Surrogate-model predictions

According to estimated r2SCAN meta-GGA, Pt migration by the interstitial mechanism in GeO2 in P42/mnm (rutile, charge +2) has a migration barrier of 1.13 eV.